Rough figures, taken from calculations and perturbed at random

[approximate HSE] 3C-SiC (F-43m), substitutional B on the C site complexed with a H interstitial: binding energy of the complex for B_C^0 + H_i^+ -> (B_C–H_i)^+ (isolated defects minus complex) = 1.13 eV
[approximate HSE] cubic Sc2O3 (Ia-3), substitutional N on the O site complexed with substitutional Si on the Sc site: binding energy of the complex for N_O^- + Si_Sc^+ -> (N_O–Si_Sc)^0 (isolated defects minus complex) = 0.92 eV
[approximate HSE] zinc blende ZnS, substitutional Na on the Zn site complexed with a H interstitial: binding energy of the complex for E_F at the VBM (isolated defects minus complex) = 0.51 eV
[approximate HSE] HfSiO4 (I41/amd), La on Hf's site next to a vacancy of O: binding energy of the complex for neutral pair from neutral constituents (isolated defects minus complex) = 3.65 eV
[approximate HSE] GaN, substitutional F on the N site complexed with substitutional Ge on the Ga site: binding energy of the complex for F_N^2+ + Ge_Ga^+ -> (F_N–Ge_Ga)^3+ (isolated defects minus complex) = -1.74 eV
[approximate HSE] monoclinic ZrO2, substitutional Ge on the Zr site complexed with substitutional Ti on the Zr site: binding energy of the complex for E_F at midgap (isolated defects minus complex) = 0.25 eV
[approximate HSE] alpha-quartz SiO2 (P3_221), substitutional Ga on the Si site complexed with a K interstitial: binding energy of the complex for Ga_Si^0 + K_i^+ -> (Ga_Si–K_i)^+ (isolated defects minus complex) = 0.23 eV
[approximate HSE] InP, substitutional Zn on the In site complexed with the P vacancy: binding energy of the complex for neutral pair from neutral constituents (isolated defects minus complex) = 2.18 eV